ML-r2SCAN with HSE06 band edges predicts that YRh₂ on top of AlGaN₂ (10-10) (remark: this method failed a lab check) has a Schottky barrier to the conduction band of 2.34 eV.